Estimates, from a fitted model

compound | ML-estimated volume per atom [Å³/atom]
As$_{1.8}$Sb$_{0.2}$Pt: 18.23
K1 O8 Sc3: 12.30
Au5 Cd1 K3: 25.3
Ca1 H6 O9 V2 (P$\bar{1}$): 10.37
Ge2 Ho2 Mg3: 22.0
C2 Mg1 O6 Rb2 (R$\bar{3}$): 13.40
Rh4 Ta11: 16.76
KAuI$_{3.95}$Br$_{0.05}$: 39.5
As1 Mn1 S1: 17.96
ZnH$_{13}$C$_{7}$SClO: 10.29
TiGe6Mo6: 15.17
Er1 K1 S4 Si1: 24.3
Al1 Lu1 S3 (P6$_{3}$/mmc): 22.2
Ba$_{0.8}$Nd$_{0.2}$SnO$_{3}$: 14.07
SnNi2C10Cl2O10: 18.31
P$_{3}$H$_{10}$C$_{5}$Br$_{4}$N$_{3}$O$_{2}$: 14.20
B3 Ga5 O12: 9.31
Ag1 La1 Se4 Si1: 25.2
Cl4 Er1 Rb2 (I4/mmm): 33.5
B6 Fe20 Si3: 10.09
Ca6 F34 Ni11 (P$\bar{1}$): 12.34
Pd1 Sb1 Si1: 19.14
Ga0.8B0.2N: 10.37
Cd2 Ge3 O8: 11.59
As12 H6 Sb6: 21.8
C2H8MnO4P2S2 (P21/c): 12.45
Cl10 K4 O1 Ru2: 25.6
Bi1 S1: 26.7
K0.95Rb0.05Sr2Ta3O10: 14.25
In2P6Pb4Se23: 26.8
N3 Ta5: 12.53
Ba1 Ca1 O5 Yb2: 14.82